Zn(0001) contact to single-layer ZrNCl | ML-r²SCAN+rVV10 with HSE06 band edges (remark: this method failed a lab check) | barrier height Φ<sub>Bn</sub>: 0.20 eV